Rough figures, taken from calculations and perturbed at random

| compound | symmetry | case | method | remark | result |
|---|---|---|---|---|---|
| β-Ga2O3 | - | Sn at a site normally held by Ga paired with a vacant O site at nearest-neighbour distance | approximate HSE06 | - | binding energy of the complex formed via Sn_Ga(+1) + v_O(0) → Sn_Ga–v_O(+1) 0.56 eV |
| monoclinic HfO2 | - | F_O substitution paired with Sn on the Hf site | approximate HSE06 | - | neutral complex dissociation energy 1.48 eV |
| α-Al2O3 | R-3c | Si on Al's site next to Ti on Al's site | approximate HSE06 | - | 0/-1 charge-state transition energy above the VBM 7.44 eV |
| 4H-silicon carbide | P6_3mc | Mg atom occupying a Si lattice site paired with a vanadium atom occupying a Si lattice site | approximate hybrid DFT (HSE06) | - | transition level above valence band (-1/-2) 2.4 eV |
| HfZrO4 | Pc | Al_Hf-Si_Hf pair, an ordered alloy | approximate HSE06 | the host may rearrange around Al_Hf–Si_Hf(+1) | (+1/0) level measured from the valence band maximum 1.09 eV |
| zircon, ZrSiO4 | - | In atom at an interstitial site carrying total charge +3 | approximate r2SCAN | - | energy barrier for diffusion (excluding formation) (along [0 0 1]) 1.21 eV |
| sphalerite-type CdTe | - | cadmium vacancy beside iodine at a tellurium site | approximate HSE06 | - | binding energy with pair and constituents neutral 1.77 eV |
| silicon | - | -1 state of B(Si) diffusing via V(Si), unpaired electrons: 2 | approximate r2SCAN | - | activation energy for migration (in all three dimensions) 2.14 eV |
| wurtzite GaN | - | N monovacancy paired with the Ge-on-Ga substitution at nearest-neighbour distance | approximate HSE06 | - | E_B (neutral) 1.23 eV |
| ZrO2 | - | +2 state of Mn_int, monoclinic, unpaired electrons: 3 | approximate HSE06 | If the spin changes on the way, to 5 unpaired electrons, the barrier in r2SCAN could be as low as 2.84 eV; If the spin changes on the way, to 5 unpaired electrons, the barrier in HSE06 could be as low as 2.46 eV | diffusion barrier (along [1 0 1]) 2.92 eV |
| ZnO | P63mc | Ru atom at an interstitial site [+2], wurtzite | approximate r2SCAN | At the highest saddle the closed shell isn't the lowest electronic state; If the spin changes on the way, to 4 unpaired electrons, the barrier in r2SCAN in the smaller cell could be as low as 1.13 eV; If the spin changes on the way, to 2 unpaired electrons, the barrier in r2SCAN could be as low as 1.01 eV; If the spin changes on the way, to 2 unpaired electrons, the barrier in HSE06 could be as low as 1.35 eV | activation energy for migration (within the (0 0 1) plane) 1.24 eV |
| zinc-blende SiGe | - | P-on-Si substitution next to the V_Ge defect, an ordered alloy | approximate HSE06 | P_Si–v_Ge(0) can rearrange into a lower defect; P_Si(+1) can rearrange into a lower defect; v_Ge(0) can rearrange into a lower defect | neutral complex dissociation energy 1.65 eV |
| wurtzite AlN | P63mc | C-on-N substitution adjacent to Be substituting for Al | approximate HSE06 | - | binding energy of the neutral pair 1.22 eV |